Mg2PtIn8 (No. 125) was studied in ML-DFT (r2SCAN), where its bulk modulus equals 53 GPa.

Within ML-DFT (r2SCAN), HoPO4 (I41/amd) is found to have an electronic permittivity by r2SCAN of 3.11.

Within ML-DFT (r2SCAN), Ta14W3C2N18 (No. 123) is found to have a shear modulus of 200 GPa.

Within ML-DFT (r2SCAN), W3Pb (P4/nmm) is found to have a plasma frequency of 4.60 eV.

I on S's site in CuZn2GaS4 (I-42m) (in the growth that favours it most) was studied in ML-r2SCAN with HSE06 band edges (remark: further charges may be stable), where its formation energy with Fermi level in mid gap equals 1.59 eV.

Within an ML model of a dielectric-dependent hybrid+SOC, the interface of Ba0.5Pb0.5SnO3 with Ba0.5Ca0.5ZrO3, (001) orientation, at the in-plane lattice constant of Ba0.5Pb0.5ZrO3 (remark: this method failed a lab check) is found to have a hole barrier from the first layer into the second of 0.37 eV.

a La3Sn7 contact to InGaP2(110) was studied in ML-DFT (r2SCAN), where its interface energy equals 0.06 J/m².

rubidium iodide (100)/strontium molybdate (001), lattice match 2 was studied in ML-r2SCAN+rVV10 (remark: this method failed a lab check), where its work of separation equals 0.37 J/m².

Within ML-r2SCAN+rVV10, Bi2Si3O9 (P63/m) is found to have an estimated band gap of 4.30 eV.

Within ML-hybrid DFT (HSE06), Lu2InAlO6 (No. 14) is found to have a static dielectric constant of 18.9.

Within ML-DFT (r2SCAN), the dilute limit of W doping in Mn (No. 213) is found to have a heat of solution from its element of 0.62 eV.

UWO6 (No. 148) was studied in ML-r2SCAN+U (remark: without LO-TO splitting), where its highest zone-center phonon equals 963 cm-1.